According to ML-r²SCAN, Zr5Ni (Cmmm) has a visible light transmission (VLT) through a 10 nm film of 21 %.
According to ML-r²SCAN, LaSe2Zn5 (Immm) has a visible light transmission (VLT) through a 10 nm film of 32 %.
At the ML-r²SCAN level, CrMnIrGe (F-43m) shows a visible light transmission (VLT) through a 10 nm film of 22 %.
According to ML-r²SCAN, CsIn2Al2 (P4/nmm) has a visible light transmission (VLT) through a 10 nm film of 16 %.